Surrogate-model predictions for materials that may not exist (not calculations):

ML-r²SCAN predicts that Al2RhO5 [P-1] has an ε_ionic of 7.8.

ML-r²SCAN gives RbAsF6 [R-3] an ε_ionic of 2.76.

ML-r²SCAN gives tetragonal Ga2GeSe [No. 122] an ε_ionic of 3.44.

ML-r²SCAN predicts that hexagonal CaAc2O4 [No. 173] has an ε_ionic of 16.8.

ML-r²SCAN gives triclinic BiAgW2O8 [No. 2] an ε_ionic of 25.8.

ML-r2SCAN+U and HSE06 predicts that monoclinic MnWO3 [No. 14] has an ε_ionic of 13.1.

ML-r2SCAN and r2SCAN+rVV10 predicts that orthorhombic Cs3CaPb2Br9 [No. 30] has an ε_ionic of 7.6.

ML-r²SCAN gives Mg6ZrO8 [Fm-3m] an ε_ionic of 8.7.

ML-r2SCAN and r2SCAN+rVV10 predicts that orthorhombic SrNaAuSe3 [No. 63] has an ε_ionic of 7.4.

ML-r2SCAN+U+rVV10 and HSE06 gives triclinic C10H16CoO10 [No. 2] an ε_ionic of 1.66.

ML-r²SCAN gives Ba4SrZnP2F6 [Pm] an ε_ionic of 10.2.

ML-r2SCAN and r2SCAN+rVV10 predicts that tetragonal K2HgSnSe4 [No. 121] has an ε_ionic of 5.2.